K2HgSnS4 [C2]
functional: ML-r2SCAN+rVV10
electron effective mass: 0.41 mₑ

Ir(111) on Li2O(111) (antifluorite structure)
functional: ML-r2SCAN+rVV10 with HSE06 band edges
Schottky barrier to the conduction band: 5.47 eV

Sn4Hf3 [Immm]
functional: ML-r2SCAN meta-GGA
shear elastic modulus: 46.0 GPa

GeRu3 [Pm-3m], Ru migration by the interstitial mechanism, path: the easiest
functional: ML-r2SCAN on a learned potential's paths
migration barrier: 0.52 eV

Y2Rh3Si [R-3m]
functional: ML-r2SCAN meta-GGA
plasma frequency: 4.53 eV

a-SiO2/a-HfO2 heterostructure with a ternary oxide interlayer of 75 cation% Ge and 25 cation% Ca
functional: ML-r2SCAN meta-GGA
remark: a learned potential made the glass; this method failed a lab check; the HfO2 is largely crystalline
Vth shift: -0.295 V

CaAuIn [Pnma], (100) face
functional: ML-r2SCAN meta-GGA
work function: 2.71 eV

1T'-MoTe2(001) covered by Tm(0001)
functional: ML-r2SCAN+rVV10
remark: this method failed a lab check
work of separation W_sep: 1.88 J m⁻²

EuEr2Si2Hg4S12 [Cmm2]
functional: ML-r2SCANh
remark: without LO-TO splitting
top zone-centre optical mode: 552 cm^-1

Mo3W2 [I4/mmm], (107) surface
functional: ML-DFT (PBEsol)
work function: 4.35 eV

Cu2HgInTeS3 [Cm]
functional: ML-r2SCAN meta-GGA
predicted band gap: 0.00 eV

Br in Co at 800 K
functional: ML-r2SCAN meta-GGA
Gibbs free energy of grain boundary segregation: -1.19 eV